| Formula | Symmetry | Case | Theory | Remark | Result |
|---|---|---|---|---|---|
| lithium metaniobate (LiNbO3) | R-3, rhombohedral | F atom occupying an O lattice site, at the defect's most favorable μ limit | ML-r²SCAN with HSE06 band edges | further charges may be stable | defect formation enthalpy with the Fermi energy at midgap -0.35 eV |
| InAlAs (In content 56.25%)/In0.5Al0.375Ga0.125P interface (substrate: In0.125Ga0.875As(001)) | - | - | ML-HSE06 + spin-orbit coupling | this method failed a lab check | electron barrier from In0.5625Al0.4375As into In0.5Al0.375Ga0.125P 0.18 eV |
| ordered In1.2Ga0.8O3 | Fdd2, orthorhombic | Al atom occupying an O lattice site | ML-r²SCAN with HSE06 band edges | further charges may be stable | donor level (0/1+) above Ev 2.76 eV |
| Ce4HfSc2B2N5O | P4/mmm | (001) surface | ML-r2SCAN meta-GGA | - | work function φ 1.93 eV |
| VNi2 on GaSb(001) | - | - | ML-r²SCAN with HSE06 band edges | this method failed a lab check | barrier height ΦBn 0.42 eV |
| GaN(000-1)–Pd2B interface | - | - | ML-r2SCAN meta-GGA | - | energy per unit interface area 1.32 J/m^2 |
| Cu2As2SeS | Pnma, orthorhombic | - | ML-DFT (PBEsol) | - | bulk modulus B0 71 GPa |
| La2NiZrO6 | Cmcm, orthorhombic | - | ML-HSE06 hybrid DFT | - | ε∞ 4.49 |